Estimates, from a fitted model

# ML-estimated longitudinal sound speed [m/s]; ML-estimated Debye temperature θ_D [K]; ML-estimated thermal conductivity κ [W/m·K]
Ti$_{0.99}$Ca$_{0.01}$CoSb: 5688 420 21
V4Mo5Pd: 6092 420 31
Rb$_2$Mo$_6$Te$_6$ (space group No. 176): 2895 180 2.6
CaMn3B6F26: 4660 350 2.0
Nb2H: 5835 370 40
Sr3S: 3313 170 16
Mg$_2$Sn$_{0.0237}$Si$_{0.7663}$Ge$_{0.2}$Sb$_{0.01}$: 7120 530 3.5
EuCrHO$_5$: 4637 340 2.7
Ga$_4$C: 5081 360 11
Zr$_2$Ru: 4674 260 19
CoV$_{0.99}$Sb$_{0.01}$Se$_4$: 3737 250 2.6
BaZn(SiO$_3$)$_2$ (space group No. 148): 5489 420 2.1
BaSrZnN2 (space group Cmc21): 4435 280 1.8
V$_2$CoC: 7266 550 27
Mg$_{0.8}$Zr$_{0.2}$: 5548 350 25
K$_{0.28}$Sr$_{0.72}$Fe$_2$As$_2$: 4272 270 2.5